Values estimated by a neural network for known or invented materials.

Calculations on amorphous 88.2SiO2–9.2TiO2–2.6Na2O (mol%) with ML-r2SCAN with HSE06's shift (remark: a learned potential made the glass; this method failed a lab check) yield an estimated Tauc gap of 5.00 eV.

Calculations on the (010) surface of C22H14 (P21) with ML-r2SCAN+rVV10 yield a surface energy of 0.10 J/m2.

With ML-HSE06 with spin–orbit coupling, we obtain for the Ga0.625In0.375As/Zn0.9375Hg0.0625Te heterojunction (substrate: GaSb(001)) (remark: this method failed a lab check) a hole barrier from the first layer into the second of 0.25 eV.

Calculations on HfV9ZnCo2B12C (No. 156) with ML-r²SCAN yield a plasma frequency of 2.18 eV.

With ML-r²SCAN, we obtain for Y2Ni3Zn (No. 194) a plasma frequency of 3.29 eV.

With ML-r2SCAN+rVV10, we obtain for C5H9DyN2O8 (No. 20) a formation energy of -1.12 eV/atom.

With ML-r²SCAN, we obtain for the YCu2/4H-SiC(0001) interface an interface energy of 1.21 J/m².

With ML-r2SCAN+rVV10, we obtain for non-crystalline In0.53Ga0.31Al0.1Zn0.06O1.47 (remark: a learned potential made the glass) a Young's modulus of 111 GPa.

Calculations on non-crystalline Zr0.44Si0.29Y0.27O1.865 with ML-r²SCAN (remark: a learned potential made the glass) yield a static dielectric constant of 15.5.

Calculations on PdFe5Sr6 (No. 123) with ML-r²SCAN yield a formation energy of 0.15 eV/atom.

Calculations on a cubic NiSi2(110)/cubic MgO(100) junction, coincidence cell 2 with ML-r2SCAN+rVV10 (remark: this method failed a lab check) yield a work of separation of 0.46 J/m².

With ML-r²SCAN, we obtain for the BaSr7Y2MgHg7Bi14 (0001) surface (No. 156) a work function of 4.08 eV.

Calculations on Mg6Sn2Ge (P-3m1) with ML-r²SCAN yield a bulk modulus of 48.7 GPa.

With ML-HSE06 on a learned potential's paths, we obtain for Mg_i migration in Fe2MgGeO6 (No. 131) (ion charge: 2, path: the easiest) a migration barrier of 0.71 eV.

Calculations on the GaSb0.75As0.25/In0.5625Al0.4375As0.875Sb0.125 heterojunction (substrate: GaAs(001)) with ML-HSE06 with spin–orbit coupling (remark: this method failed a lab check) yield a hole barrier from the first layer into the second of 0.73 eV.

With an ML model of a dielectric-dependent hybrid with spin–orbit coupling, we obtain for the BiInO3/LaScO3 heterojunction (substrate: GdScO3(001)) (remark: this method failed a lab check) a hole barrier from the first layer into the second of 0.82 eV.